Surrogate-model predictions

P63/mmc La(0001) on P-3m1 Sc2C(01-11) by surrogate r2SCAN+rVV10 → separation work 1.82 J m-2
Fm-3m TaN(100) on P4/mmm CoPt(101) by surrogate r2SCAN+rVV10 → separation work 3.28 J m-2
Pm-3m NbO(100) on P-6m2 WC(10-11) by surrogate r2SCAN+rVV10 → separation work 4.44 J m-2
Co2AlSi2(0001) (P-3m1)/YOF(0001) (R-3m) interface by surrogate r2SCAN+rVV10 (remark: this method failed a lab check: work of separation) → separation work 0.58 J m-2
Fm-3m NbN(100) on Pm-3m RuAl(110) by surrogate r2SCAN+rVV10 → separation work 3.42 J m-2
P-3m1 Sc2C(0001) on P-6m2 NbN(10-11) by surrogate r2SCAN+rVV10 → separation work 2.81 J m-2
Sr3SiO(010) (Pnma)/CdS(11-20) (P63mc) interface by surrogate r2SCAN+rVV10 → separation work 1.24 J m-2
Rh2O3(100) (Pbcn)/Si3Ge(112) (P-4m2) [diamond structure (110)] interface by surrogate r2SCAN+rVV10 → separation work 2.94 J m-2
PtSe2(0001) (P-3m1)/Sb2TeSe2(0001) (R3m) interface by surrogate r2SCAN+rVV10 (remark: this method failed a lab check: work of separation) → separation work 0.31 J m-2
TmAu(110) (Pm-3m)/ZrO2(100) (Pca21) interface by surrogate r2SCAN+rVV10 (remark: this method failed a lab check: work of separation) → separation work 1.79 J m-2
Fm-3m Ir2P(111) on P63/mmc TiSe(10-10) by surrogate r2SCAN+rVV10 → separation work 2.33 J m-2
TlErS2(0001) (R-3m)/BaCu2S2(101) (Pnma) interface by surrogate r2SCAN+rVV10 → separation work 0.59 J m-2
Cmmm Nb5B6(010) on I4/mmm Mn2Au(001) by surrogate r2SCAN+rVV10 → separation work 4.96 J m-2
ScSi(010) (Cmcm)/HgPo(100) (Fm-3m) interface by surrogate r2SCAN+rVV10 → separation work 1.66 J m-2
ZrIr3(110) (Pm-3m)/Ti3B4(001) (Immm) interface by surrogate r2SCAN+rVV10 → separation work 5.15 J m-2
R-3m RbErO2(0001) on Fm-3m HgF2(111) by surrogate r2SCAN+rVV10 → separation work 0.9 J m-2
IrO2(110) (P42/mnm)/NbSe3(001) (P21/m) interface by surrogate r2SCAN+rVV10 → separation work 1.11 J m-2
Ag2SO4(001) (Fddd)/SiSe2(100) (Ibam) interface by surrogate r2SCAN+rVV10 → separation work 0.35 J m-2
I4/m Ti5Te4(100) on P42/mnm TiO2(110) by surrogate r2SCAN+rVV10 (remark: this method failed a lab check: work of separation) → separation work 0.45 J m-2
Fm-3m Al(111) on P21/c PrCuS2(001) by surrogate r2SCAN+rVV10 (remark: this method failed a lab check: work of separation) → separation work 0.86 J m-2
Pd2B(110) (Pnnm)/V3Sb(110) (Pm-3n) interface by surrogate r2SCAN+rVV10 → separation work 4.14 J m-2
Pm-3m LuPd(111) on F-43m AlAs(111)A by surrogate r2SCAN+rVV10 (remark: this method failed a lab check: work of separation) → separation work 2.14 J m-2
TiIr3(110) (Pm-3m)/TlBiTe2(10-14) (R-3m) interface by surrogate r2SCAN+rVV10 (remark: this method failed a lab check: work of separation) → separation work 2.73 J m-2
Co(111) (Fm-3m)/SrMg(100) (Pm-3m) interface by surrogate r2SCAN+rVV10 → separation work 2.41 J m-2
GaS(0001) (P63/mmc)/RbDyS2(0001) (R-3m) interface by surrogate r2SCAN+rVV10 → separation work 0.2 J m-2
R-3m Bi(01-12) on Pm-3m ZrRh3(111) by surrogate r2SCAN+rVV10 → separation work 2.66 J m-2
TaNi2(112) (I4/mmm)/HfSi(210) (Pnma) interface by surrogate r2SCAN+rVV10 → separation work 3.91 J m-2
Co2MnAl(100) (Fm-3m)/MnIr(112) (P4/mmm) interface by surrogate r2SCAN+rVV10 → separation work 4.23 J m-2
Pb(001) on NiSi(210) (MnP structure) by surrogate r2SCAN+rVV10 (remark: this method has passed no lab check, and failed one on pairs that react) → ideal work of separation (W_sep) 1.56 J m-2
Cu3Al(100) (Pmmn)/Cu(100) (Fm-3m) interface by surrogate r2SCAN+rVV10 → separation work 3.19 J m-2
I4/mcm CuAl2(110) on Pm-3m RuAl(110) by surrogate r2SCAN+rVV10 → separation work 3.82 J m-2
CuTe(001) (Pmmn)/SnSe2(0001) (P-3m1) interface by surrogate r2SCAN+rVV10 (remark: this method failed a lab check: work of separation) → separation work 0.28 J m-2